Values estimated by a neural network for known or invented materials (not first-principles results)

ML-r2SCAN run on Ba₄Li₂Pd₂PbO₉ (Pbca, #61) finished: conduction-band effective mass = 1.52 m_0
ML-r2SCAN+rVV10 with HSE06 band edges run on hexagonal Ti (101̄1)/cubic CaS (100) (remark: this method failed a lab check) finished: n-type Schottky barrier = 0.25 eV